- BeC₂O₄·2H₂O [C2/c]: ML-HSE estimated band-gap energy 5.16 eV